Surrogate-model predictions

Crystal & Space group & Case & Method & Remark & Result \\
\hline
GaSb & - & F(i) in charge state -1, zinc-blende & ML-r2SCAN & - & migration barrier 0.91 eV \\
cubic diamond (C) & - & Ge on C's site next to a vacancy of C & estimated HSE06 & - & binding energy (positive if they attract) (between neutral defects) 6.32 eV \\
Al2O3 & R-3c & P migration by the vacancy mechanism, corundum, on O's site, paired with a vacancy of O, charge +1 & ML-estimated HSE06 & - & migration barrier 2.75 eV \\
beta-Ga2O3 & C2/m & one Zn atom in place of a host Ga atom and substitutional Ge on the Ga site side by side & ML-predicted HSE06 & shallow levels aren't counted & transition level above valence band (+2/+1) 0.33 eV \\
SiC & P63mc & Mg migration by the interstitial mechanism, 4H, charge +2 & ML-predicted HSE06 & - & hopping barrier for long-range diffusion 2.48 eV \\
SnO2 & - & C_int(+2), rutile & estimated r2SCAN & - & migration energy 1.3 eV \\
α-CaF2 & - & complex of substitutional nitrogen on the fluorine sublattice and tin on the calcium site & ML-predicted HSE06 & - & fixed-charge binding energy (q = +2) 1.3 eV \\
monoclinic HfO2 & P21/c & interstitial Li next to interstitial N & surrogate HSE06 & shallow levels aren't counted & transition level above valence band (+4/+3) 0.96 eV \\